These calculated values have been blurred a little, so none is exact.

Within the approximate HSE06 approximation, the substitutional impurity energy on the aluminum site in the second atomic plane of Al$_{0.25}$Ga$_{0.75}$N, referenced to the principal interface site for the Si-for-Al or Si-for-Ga substitution at the heterointerface of Al$_{0.25}$Ga$_{0.75}$N on (0001)-oriented GaN (2.85×10¹⁴ per cm²) takes the value about 0.0 eV.
For a system consisting of migration of the H interstitial in wurtzite gallium nitride (1+ charge state), the approximate r²SCAN upper-bound estimate of the three-dimensional migration energy barrier is about 1.0 eV.
We report the approximate r²SCAN+rVV10 with HSE06 band edges valence band offset of the bottom layer with respect to the top layer for BiOCl on ZrNCl (remark: this method failed a lab check: barrier for holes) as 1.08 eV.
This section concerns the Al$_x$Ga$_{1-x}$As (x = 0.25)/In$_x$Ga$_{1-x}$P (x = 0.375) interface on a (001) GaAs$_{0.9375}$Sb$_{0.0625}$ substrate, whose conduction band offset of the second layer with respect to the first layer in approximate HSE06+SOC is about 0.3 eV.
Method: approximate HSE06; property: (+/-) thermodynamic transition level above the valence band edge; structure: interstitial H next to interstitial O in bixbyite In2O3 (Ia-3); value: about 2.00 eV.
The predicted upper-bound estimate of the three-dimensional migration energy barrier for W migration by the interstitial mechanism in LaAlO3 (R-3c, rhombohedral, charge +2, unpaired electrons: 2) (remark: If the spin changes on the way, to 0 unpaired electrons, the barrier in r2SCAN could be as low as 1.05 eV, or lower if opposite spins part; If the spin changes on the way, to 0 unpaired electrons, the barrier in HSE06 could be as low as 1.02 eV, or lower if opposite spins part), using approximate r²SCAN, is 1.18 eV.
The table lists the approximate HSE06 relative energy of an interstitial in the bulk of GaSb (main interface site as zero) for an interstitial copper atom at the interface of InAs grown on (001)-oriented GaSb (1.33×10¹⁴ per cm²) as about 0.10 eV.
For a substitutional S impurity at the N site adjacent to a substitutional C impurity at the N site in w-aluminum nitride (remark: at or just beyond a band edge in HSE06), the approximate HSE06 (0/-) thermodynamic transition level below the conduction band edge is about 0.32 eV.
For reference, the approximate HSE06 (+/0) thermodynamic transition level above the valence band edge for Ga on As's site next to Se on As's site in zinc-blende GaAs (F-43m) is 0.3 eV.
The complex binding energy (energy released on pairing) for Cl$_{\mathrm{C}}$[2+] + vanadium$_{\mathrm{Si}}$[0] ⇌ (Cl$_{\mathrm{C}}$-vanadium$_{\mathrm{Si}}$)[2+] for a substitutional vanadium impurity at the Si site adjacent to a substitutional Cl impurity at the C site in 4H-silicon carbide (P6$_3$mc), according to approximate HSE06, is 2.05 eV.
Approximate r²SCAN+rVV10 with HSE06 band edges predicts the conduction band offset of the film with respect to the substrate for tetragonal LaCuOS(001) on cubic Hg$_3$S$_2$Cl$_2$(100) to be 1.9 eV.
The complex binding energy (energy released on pairing) for E$_F$ at the CBM that approximate HSE06 assigns to Al on Y's site next to Si on Y's site in cubic Y2O3 (Ia-3) (remark: some electrons of Al_Y–Si_Y(-2) may be the host's own; some electrons of Si_Y(-2) may be the host's own) is about 0.69 eV.
The approximate r²SCAN number for the energy of the highest-lying transition state in which the impurity atom moves of Nb migration by the vacancy mechanism in TaC (Fm-3m, rock-salt, on Ta's site, paired with a vacancy of Ta) is about 5.09 eV.
For the migration energy (E$_m$) parallel to [1 1 1] for migration of the Ru interstitial in garnet YAG (1+ charge state, unpaired electrons: 1), the approximate r²SCAN value is 0.25 eV.
We consider a La vacancy adjacent to a substitutional N impurity at the O site in hexagonal lanthanum oxide (remark: N_O–v_La(+4) may not be converged), for which the approximate r²SCAN metastable (4+/3+) thermodynamic transition level above the valence band edge is 0.98 eV.
